ML estimates for known or invented materials.

Crystal; Method; Remark; Conduction band discontinuity ΔEc (positive if higher in the second layer) [eV]
interface of PbSnO₃ with NaTaₓNb₁₋ₓO₃ (x = 0.25) on a (001) SrHf₀.₇₅Ti₀.₂₅O₃ substrate; an ML model of a dielectric-dependent hybrid + spin-orbit coupling; this method failed a lab check; -0.29
β-Al0.75In0.5Ga0.75O3/β-Al0.25In0.25Ga1.5O3 on β-In0.25Ga1.75O3(001); an ML model of a dielectric-dependent hybrid + spin-orbit coupling; this method failed a lab check; -0.09